Surrogate-model predictions

PtSe2(0001) on top of TiW(111) [bcc (111)] | estimated r2SCAN+rVV10 | ideal work of separation 3.46 J m-2
Ta3AlC2(0001) on top of ThGe(100) | estimated r2SCAN+rVV10 | ideal work of separation 3.24 J m-2
cubic C(100) on top of Li2Se(111) | estimated r2SCAN+rVV10 | ideal work of separation 0.72 J m-2
AuZn(111) on top of δ-NbN(100) | estimated r2SCAN+rVV10 | ideal work of separation 1.62 J m-2